{"compound": "Rb2Pb3HfS6", "space_group": "C2/m", "method": "ML-r²SCAN shifted to the HSE06 gap", "onset of direct absorption at 10 per μm [eV]": 3.11}
{"compound": "In₄P₂Te₃", "space_group": "Imm2", "method": "ML-r²SCAN+rVV10 shifted to the HSE06 gap", "onset of direct absorption at 10 per μm [eV]": 2.36}
{"compound": "CoTa₃Nb₆O₂₄", "space_group": "P1", "method": "ML-r²SCAN+U shifted to the HSE06 gap", "onset of direct absorption at 10 per μm [eV]": 4.36}
{"compound": "K₂SiH₄SeO₈", "space_group": "P2/c", "method": "ML-r²SCAN+rVV10 shifted to the HSE06 gap", "onset of direct absorption at 10 per μm [eV]": 7.69}
{"compound": "C₆H₁₄Cl₆N₂Re", "space_group": "R3̄m", "method": "ML-r²SCAN+rVV10 shifted to the HSE06 gap", "onset of direct absorption at 10 per μm [eV]": 4.36}
{"compound": "Rb2CO3", "space_group": "P63/mmc", "method": "ML-r²SCAN shifted to the HSE06 gap", "onset of direct absorption at 10 per μm [eV]": 7.88}
{"compound": "Hg₂In₃Li₂B₃S₁₂", "space_group": "Cc", "method": "ML-r²SCAN shifted to the HSE06 gap", "onset of direct absorption at 10 per μm [eV]": 3.62}
{"compound": "praseodymium(III) bromide", "space_group": "P6₃/m", "method": "ML-r²SCAN+rVV10 shifted to the HSE06 gap", "onset of direct absorption at 10 per μm [eV]": 5.12}